# ML estimates for possibly hypothetical materials

Compound; Space group; System; Method; Remark; Result
P63/mmc Be(10-10) on Pnma SrCaGe(001); -; -; ML-r2SCAN+rVV10 with HSE06 band edges; this method failed a lab check; electron Schottky barrier 0.64 eV
tetragonal KGaSe2; #122; Se antisite on the Ga site (Se_Ga); ML-HSE; further charges may be stable; trap level Et − Ev (+/0) 0.90 eV
(211) tetragonal SrNi2O4 surface; #88; -; ML-r²SCAN; -; ionisation energy 4.48 eV
monoclinic CaMg2Ag8; #12; -; ML-r²SCAN; -; bare plasma frequency ωpl 6.11 eV
BaTiO3–YGa0.75Lu0.25O3 heterointerface grown on SrTiO3(001); -; -; an ML model of a dielectric-dependent hybrid + spin-orbit coupling; this method failed a lab check; Ec(YGa0.75Lu0.25O3) - Ec(BaTiO3) 2.77 eV
P63/mmc Ti(0001) on R-3m Ba3V2O8(0001); -; -; ML-r2SCAN+rVV10 with HSE06 band edges; this method failed a lab check; electron Schottky barrier 0.44 eV
LaAlCO; P63mc; -; ML-r2SCAN, quasi-harmonic to first order; -; αV/3 at 300 K (r2SCAN) 7.4 10⁻⁶/K
amorphous B76Ni17Mg7 oxide; -; -; ML-r²SCAN; a learned potential made the glass; static dielectric constant 4.87
monoclinic SrBi2O4(100)/antiperovskite Na3OCl(110) interface; -; -; ML-r2SCAN+rVV10; this method failed a lab check; work of separation 0.39 J/m^2
P213 CoSi(100) on P63/mmc Zr3Al3C5(0001); -; -; ML-r2SCAN+rVV10; this method failed a lab check; work of separation 3.13 J/m^2
amorphous 87.6HfO2–12.4Lu2O3 (mol%); -; -; ML-r2SCAN+rVV10; a learned potential made the glass; E_form -3.75 eV/atom
tetragonal YThAu2AlSn; #115; -; ML-r²SCAN; -; bulk elastic modulus 95 GPa